Machine-learning estimates for known or invented materials.

The (001) face of Cs7K3Ca4Bi6 [P4mm] (from the bulk band edges) was studied in ML-DFT-HSE06, where its VBM depth below vacuum equals 2.12 eV.
Within ML-RPBE, the (112) face of CaCoPt5Bi [P4/mmm] is found to have an E_ad of H using RPBE of -0.53 eV.
In0.625Ga0.375As0.6875P0.3125/Zn0.375Mg0.625Se on InP(001) was studied in ML-HSE06 + SOC (remark: this method failed a lab check), where its hole barrier from In0.625Ga0.375As0.6875P0.3125 into Zn0.375Mg0.625Se equals 1.30 eV.
BaSrNiF6 [R3m] was studied in ML-r2SCAN+U, where its K_0 equals 70 GPa.
non-crystalline Hf19.3Ti10.3Si3.7O66.7 was studied in ML-r2SCAN with HSE06's shift (remark: a learned potential made the glass; this method failed a lab check), where its predicted Tauc bandgap E_g equals 4.32 eV.
cadmium selenide (000-1) covered by TiPdGe was studied in ML-r2SCAN with HSE06 band edges (remark: this method failed a lab check), where its electron barrier height equals 0.16 eV.
Within ML-DFT-r2SCAN, the (100) surface of Sr6ZrO8 [Fm-3m] is found to have a surface energy of 0.65 J/m2.
Within ML-HSE06 + SOC, the In0.5Ga0.5As0.5P0.5/gallium arsenide interface, pseudomorphic on GaAs(110) (remark: this method failed a lab check) is found to have a hole barrier from In0.5Ga0.5As0.5P0.5 into GaAs of -0.08 eV.
copper(I) tetrathiomolybdate (Cu2MoS4) [I-42m] was studied in ML-DFT-HSE06, where its predicted E_g equals 1.89 eV.
CaRu on amorphous ZrO2 with 7 O/nm² between them was studied in ML-DFT-r2SCAN (remark: a learned potential made the glass; this method failed a lab check), where its effective metal work function equals 3.60 eV.
Within ML-r2SCAN and r2SCAN+rVV10, MgHgS2 [P-4m2] is found to have a static ε_r of 11.7.
AlP0.0625As0.9375/In0.625Al0.125Ga0.25As on AlAs(001) was studied in ML-HSE06 + SOC (remark: this method failed a lab check), where its electron barrier from AlP0.0625As0.9375 into In0.625Al0.125Ga0.25As equals -0.46 eV.
non-crystalline Si–Al–Sc–Y–O–N (16.7 at.% Si, 11 at.% Al, 7.2 at.% Sc, 3 at.% Y, 55.2 at.% O and 6.8 at.% N) was studied in an ML model of a learned potential, where its density equals 3.04 g/cm³.
Within ML-r2SCAN on a learned potential's paths, vacancy-mediated La self-diffusion in La3Mg3Sc3In2Ga [P4/mmm] (path: the easiest) is found to have a barrier height for migration of 0.89 eV.
Within ML-DFT-r2SCAN, Ga2AsP(001) covered by Hf3Ge2 is found to have a specific interfacial energy of 0.42 J/m2.
largely disordered IrLu on amorphous zirconia was studied in ML-DFT-r2SCAN (remark: a learned potential made the glass; this method failed a lab check), where its effective metal work function equals 3.59 eV.
Ti6RhC4 [Cmcm] was studied in ML-DFT-r2SCAN, where its predicted E_g equals 0.00 eV.
Within ML-r2SCAN with HSE06's shift, non-crystalline Y22.8P9.3Zr3.6O64.4 (remark: a learned potential made the glass; this method failed a lab check) is found to have a predicted Tauc bandgap E_g of 5.73 eV.
Within ML-r2SCAN+rVV10, monolayer WS2 on Sb(0001) is found to have a rigid work of separation of 0.25 J/m2.
K2NaCeI6 [R3] was studied in ML-r2SCAN+rVV10, where its average electron effective mass equals 48 m0.
Within an ML model of a dielectric-dependent hybrid + SOC, NaTaO3/LaScO3 on La0.5Bi0.5AlO3(001) (remark: this method failed a lab check) is found to have an electron barrier from NaTaO3 into LaScO3 of 2.16 eV.
SnSi [F-43m] was studied in ML-r2SCAN, quasi-harmonic to first order, where its r2SCAN-calculated average linear thermal expansivity at T = 300 K equals 4.8 ppm/°C.
The (001) face of HgSc2S4 [Pnma] was studied in ML-DFT-r2SCAN, where its surface energy equals 0.55 J/m2.
Within ML-DFT-r2SCAN, non-crystalline Al19.5B14Si5.4O61.1 (remark: a learned potential made the glass) is found to have a static dielectric constant of 5.76.
Within ML-DFT-r2SCAN, the (001) face of SrSc7In8Te16 [C2/m] is found to have a work function φ of 3.90 eV.
Within ML-r2SCAN+rVV10, amorphous Ta79Ca21 oxide (remark: a learned potential made the glass) is found to have a formation energy per atom of -3.12 eV per atom.
Within ML-DFT-r2SCAN, amorphous La39Si37Sc24 oxynitride with 30% N (remark: a learned potential made the glass) is found to have a formation energy per atom of -2.82 eV per atom.
non-crystalline Ba26.2Y13.7Zr4.4O55.7 was studied in ML-r2SCAN with HSE06's shift (remark: a learned potential made the glass; this method failed a lab check), where its predicted Tauc bandgap E_g equals 4.32 eV.
C16H17ClN2O3 [P-1] was studied in ML-r2SCAN+rVV10, where its predicted E_g equals 2.74 eV.
non-crystalline GeAsSbSe (atomic ratio Ge:As:Sb:Se = 37:19:18:26) was studied in ML-r2SCAN+rVV10 (remark: a learned potential made the glass), where its Young modulus equals 36.4 GPa.
Zr4PtSi4 [P21/c] was studied in ML-DFT-r2SCAN, where its ΔE_f equals -1.00 eV per atom.
The (11-20) surface of NdHf3F15 [R3m] (from the bulk band edges) was studied in ML-DFT-HSE06 (remark: 4f levels left out), where its VBM depth below vacuum equals 11.61 eV.